Estimates for ideal, clean interfaces

Pm-3n Nb3Sn(110) on Im-3m Mo(110) by ML-estimated r²SCAN+rVV10 -> interface separation energy 5.08 J m⁻²
Fm-3m Co<sub>2</sub>MnSn(111) on top of C2/m TaTe<sub>2</sub>(20-1) by ML-estimated r²SCAN+rVV10 -> interface separation energy 1.8 J m⁻²
Pm-3m SrHg(100) on top of Fm-3m RbF(100) by ML-estimated r²SCAN+rVV10 (remark: this method failed a lab check: work of separation) -> interface separation energy 0.66 J m⁻²
Fm-3m NiO(100) on R-3m Sr3V2O8(01-15) by ML-estimated r²SCAN+rVV10 -> interface separation energy 1 J m⁻²
Pm-3m ScAl<sub>3</sub>(111) on top of R-3m CuAlO<sub>2</sub>(01-12) by ML-estimated r²SCAN+rVV10 (remark: this method failed a lab check: work of separation) -> interface separation energy 1.27 J m⁻²
I-42d CaGeN2(100) on P42/nmc ZrO2(100) by ML-estimated r²SCAN+rVV10 -> interface separation energy 2.1 J m⁻²
Ir(111)/Al-terminated 211 MAX-structured V<sub>2</sub>AlC(0001) by ML-estimated r²SCAN+rVV10 (remark: this method has passed no lab check, and failed one on pairs that react) -> work of interfacial separation per unit area 5.01 J m⁻²
Fd-3m MgCu<sub>2</sub>(111) on top of P-6m2 NbN(10-12) by ML-estimated r²SCAN+rVV10 -> interface separation energy 3.25 J m⁻²
Pm-3m CuAu<sub>3</sub>(110) on top of F-43m ZnSe(110) by ML-estimated r²SCAN+rVV10 (remark: this method failed a lab check: work of separation) -> interface separation energy 1.14 J m⁻²
P6/mmm YSi<sub>2</sub>(11-20) on top of P6/mmm SrPd<sub>5</sub>(10-10) by ML-estimated r²SCAN+rVV10 -> interface separation energy 3.81 J m⁻²
F-43m CuI(100) on Fm-3m SrSe(100) by ML-estimated r²SCAN+rVV10 -> interface separation energy 0.54 J m⁻²
Re(0001)/M′-fergusonite-structured YTaO<sub>4</sub>(−111) by ML-estimated r²SCAN+rVV10 (remark: this method failed a lab check: a work of adhesion's change between two substrates) -> work of interfacial separation per unit area 1.5 J m⁻²
P4<sub>2</sub>/mnm IrO<sub>2</sub>(100) on top of P-6m2 WC(10-11) by ML-estimated r²SCAN+rVV10 -> interface separation energy 4.21 J m⁻²
Fm-3m Al(111) on top of Pm-3m SrHg(100) by ML-estimated r²SCAN+rVV10 -> interface separation energy 1.49 J m⁻²
P6<sub>3</sub>mc Ru<sub>7</sub>B<sub>3</sub>(10-10) on top of P4/mmm NbIr(101) by ML-estimated r²SCAN+rVV10 -> interface separation energy 4.95 J m⁻²
Fm-3m SrSe(100) on top of P6<sub>3</sub>/m AcCl<sub>3</sub>(10-10) by ML-estimated r²SCAN+rVV10 -> interface separation energy 0.32 J m⁻²
C2/c Ta<sub>6</sub>S(001) on top of P4<sub>2</sub>/nmc ZrO<sub>2</sub>(100) by ML-estimated r²SCAN+rVV10 (remark: this method failed a lab check: work of separation) -> interface separation energy 2.64 J m⁻²
Fm-3m BaS(100) on I-4 ZnGa2S4(100) by ML-estimated r²SCAN+rVV10 -> interface separation energy 0.26 J m⁻²
Fd-3m MgCu<sub>2</sub>(100) on top of R3m NiS(02-21) by ML-estimated r²SCAN+rVV10 -> interface separation energy 2.12 J m⁻²
Cmmm BiTi8O7(010) on P63/mmc Ti2InN(0001) by ML-estimated r²SCAN+rVV10 -> interface separation energy 3.37 J m⁻²
Pm-3n Mo<sub>3</sub>Ge(110) on top of I-42m Cu<sub>2</sub>CdSiTe<sub>4</sub>(110) by ML-estimated r²SCAN+rVV10 (remark: this method failed a lab check: work of separation) -> interface separation energy 2.69 J m⁻²
P4<sub>2</sub>/nmc Nb<sub>4</sub>O<sub>5</sub>(101) on top of P6<sub>3</sub>mc CdBr<sub>2</sub>(0001) by ML-estimated r²SCAN+rVV10 (remark: this method failed a lab check: work of separation) -> interface separation energy 0.68 J m⁻²
R-3m CdCl2(0001) on P63/mmc InGaO3(10-12) by ML-estimated r²SCAN+rVV10 -> interface separation energy 0.27 J m⁻²
P4mm PbTiO<sub>3</sub>(100) on top of P-4m2 InGaP<sub>2</sub>(100) [zincblende (110)] by ML-estimated r²SCAN+rVV10 -> interface separation energy 0.78 J m⁻²